crystal  space group  case  theory  remark  result
Si0.0625Ge0.84375Sn0.09375/Al0.125Ga0.875P0.8125Sb0.1875 on Si0.5625Ge0.4375(001)  -  -  ML-HSE06 with spin–orbit coupling  this method failed a lab check  conduction-band offset (Al0.125Ga0.875P0.8125Sb0.1875 minus Si0.0625Ge0.84375Sn0.09375) 0.13 eV
interface between RuAl(110) and Ti-terminated orthorhombic perovskite-type CaTiO3(010)  -  -  ML-r2SCAN+rVV10  this method failed a lab check  ideal work of separation 1.63 J/m2
amorphous Ge69Sc26La5 oxide  -  -  an ML model of a learned potential  -  density (d) 3.79 g/cm³
cubic NaBr(100)/rhombohedral Ba2BiSbO6(01-12) interface, lattice match 3  -  -  ML-r2SCAN+rVV10 with HSE06 band edges  -  valence-band offset (NaBr minus Ba2BiSbO6) -1.56 eV
orthorhombic Tm2PoTe2(0 1 1) surface  Immm  -  ML-r2SCAN meta-GGA  4f levels left out  valence band maximum below the vacuum level 5.39 eV
In56S28Si16 glass  -  -  ML-r2SCAN+rVV10  a learned potential made the glass  Young's modulus (Y) 43.1 GPa
monoclinic Bi2P2O6  C2/m  -  ML-r2SCAN+rVV10  -  modulus of rigidity (G) 25.4 GPa
SrZr0.25Sn0.75O3/Ba0.5Pb0.5HfO3 on SrTiO3(001)  -  -  an ML model of a dielectric-dependent hybrid with spin–orbit coupling  this method failed a lab check  conduction-band offset (Ba0.5Pb0.5HfO3 minus SrZr0.25Sn0.75O3) -0.70 eV
triclinic ordered Ge3Pb2Se7.5S2.5  P1  -  ML-r2SCANh  -  predicted band gap Eg 2.28 eV
Sb51S25Te17Se7 glass  -  -  ML-r2SCAN+rVV10  a learned potential made the glass  Young's modulus (Y) 22.4 GPa
trigonal Ba2SrCuTa2O9(01-12) surface  P-3m1  -  ML-r2SCAN meta-GGA  -  valence band maximum below the vacuum level 5.08 eV
monolayer InSe in contact with Ir(111)  -  -  ML-r2SCAN+rVV10  -  Wad (unrelaxed) 0.91 J/m2
SrO-HfO2 glass (46 mol% HfO2, balance SrO)  -  -  ML-r2SCAN+rVV10  a learned potential made the glass  mass per unit volume 6.54 g/cm³
rhombohedral PbMgSe2  R-3m  -  ML-r2SCAN+rVV10  -  me* 0.256 m_e
interface between Bi(0001) and rock salt-type BaO(110)  -  -  ML-r2SCAN+rVV10  this method failed a lab check  ideal work of separation 0.71 J/m2
HgS2  Pmn21  -  ML-r2SCAN+rVV10  -  bulk elastic modulus 33.2 GPa
amorphous Si86Ba11Al3 oxynitride with 65% N  -  -  ML-r2SCAN+rVV10  a learned potential made the glass  mass per unit volume 3.24 g/cm³
monoclinic Na2CdSiTe2Se2(1 0 0) surface  C2  -  ML-r2SCAN meta-GGA  -  valence band maximum below the vacuum level 4.86 eV
tetragonal Nb8CoAgRh6  P4/mmm  -  ML-r2SCAN meta-GGA  -  bulk elastic modulus 212 GPa
hexagonal Nb  P6/mmm  gallium dissolved at low concentration  ML-r2SCAN meta-GGA  -  E_sol relative to the pure solute element -0.90 eV
Se54S30Ge12Ga4 glass  -  -  an ML model of a learned potential  -  density (d) 3.46 g/cm³
tetragonal Sc2Nb7Si2Ge5Pt4  I4/mmm  -  ML-r2SCAN meta-GGA  -  bulk elastic modulus 180 GPa
orthorhombic NiGe(001)/rhombohedral KPrS2(10-14) interface  -  -  ML-r2SCAN+rVV10 with HSE06 band edges  this method failed a lab check; 4f levels left out  Schottky barrier to the conduction band 0.84 eV
rhombohedral InSe(0001)/monoclinic Cu2SiS3(010)  -  -  ML-r2SCAN+rVV10  this method failed a lab check  ideal work of separation 0.20 J/m2